compound & theory & remark & formation energy [eV/atom] \\
\hline
a-SiSeS (atomic ratio Si:Se:S = 9:54:37) & ML-r2SCAN+D3 & a learned potential made the glass & -0.07 \\
a-Si$_{35.3}$Sr$_{1.5}$O$_{45.5}$N$_{17.7}$ & ML-r2SCAN & a learned potential made the glass & -2.31 \\
a-GaSbTe (atomic ratio Ga:Sb:Te = 10:5:85) & ML-r2SCAN+D3 & a learned potential made the glass & 0.01 \\
a-GaSiSe (atomic ratio Ga:Si:Se = 12:7:81) & ML-r2SCAN+D3 & a learned potential made the glass & -0.20 \\
a-Si$_{19.5}$Y$_{14.8}$Sc$_{1.8}$O$_{63.9}$ & ML-r2SCAN & a learned potential made the glass & -3.33 \\
a-Si$_{30.7}$Ta$_5$O$_{45}$N$_{19.3}$ & ML-r2SCAN & a learned potential made the glass & -2.24 \\
amorphous As79Al14Ta7 oxide & ML-r2SCAN & a learned potential made the glass & -2.11 \\
a-Si$_{24.5}$Al$_{13.2}$O$_{49.2}$N$_{13.1}$ & ML-r2SCAN & a learned potential made the glass & -2.51 \\
amorphous As81Sc19 oxide & ML-r2SCAN & a learned potential made the glass & -2.13 \\
amorphous Si40Y40La20 oxynitride with 11% N & ML-r2SCAN & a learned potential made the glass & -3.25 \\
a-GeAsS (atomic ratio Ge:As:S = 15:6:79) & ML-r2SCAN+D3 & a learned potential made the glass & -0.10 \\
amorphous Te33Sr30Al20Mg17 oxynitride with 40% N & ML-r2SCAN & a learned potential made the glass & -1.85 \\
a-Si$_{28}$La$_{9.3}$O$_{48.3}$N$_{14.4}$ & ML-r2SCAN & a learned potential made the glass & -2.64 \\
a-Si$_{27.2}$Ta$_{3.6}$La$_{2.3}$O$_{66.9}$ & ML-r2SCAN & a learned potential made the glass & -2.98 \\
amorphous As22Ga5Te60Se13 & ML-r2SCAN+D3 & a learned potential made the glass & 0.04 \\
a-Si$_{21.4}$Al$_{12.5}$Y$_{1.8}$O$_{64.3}$ & ML-r2SCAN & a learned potential made the glass & -3.02 \\
a-Si$_{20.9}$Sc$_{12.7}$La$_{3.7}$O$_{55.2}$N$_{7.5}$ & ML-r2SCAN & a learned potential made the glass & -3.01 \\
a-Ge$_{15.1}$Ta$_{11.9}$Sc$_9$O$_{44.8}$N$_{19.2}$ & ML-r2SCAN & a learned potential made the glass & -2.17 \\
amorphous Ge43Mg17S21Se19 & ML-r2SCAN+D3 & a learned potential made the glass & -0.45 \\
a-Si$_{21.9}$Y$_{11.9}$Ta$_{4.6}$O$_{38.8}$N$_{22.8}$ & ML-r2SCAN & a learned potential made the glass & -2.45 \\
a-AlGaTeSe (atomic ratio Al:Ga:Te:Se = 20:9:33:38) & ML-r2SCAN+D3 & a learned potential made the glass & -0.42 \\
amorphous Mg38La32Si30 oxynitride with 8% N & ML-r2SCAN & a learned potential made the glass & -3.05 \\
a-GeSeS (atomic ratio Ge:Se:S = 20:71:9) & ML-r2SCAN+D3 & a learned potential made the glass & -0.09 \\
amorphous Si62Y31La7 oxide & ML-r2SCAN & a learned potential made the glass & -3.26 \\